Na3FeH7 (P21212); ML-r2SCAN meta-GGA; static dielectric constant: 9.1
Cu12Sn4I6O9 (Cmcm); ML-r2SCAN meta-GGA; static dielectric constant: 15.8
Na2MnO2 (Immm); ML-r2SCAN meta-GGA; static dielectric constant: 8.4
ordered Zn0.75Cd0.25Se (I-42m); ML-r2SCAN meta-GGA; static dielectric constant: 9.8
CdSrS2 (I-42d); ML-HSEsol; static dielectric constant: 9.5
NaLi2YAs2 (P-3m1); ML-r²SCAN and r²SCAN+rVV10; static dielectric constant: 22.3
Li3VO4·8H2O (P1); ML-HSE06 hybrid DFT; static dielectric constant: 5.25
UTa3O10 (Fddd); ML-r²SCAN+U and HSE06; static dielectric constant: 45.1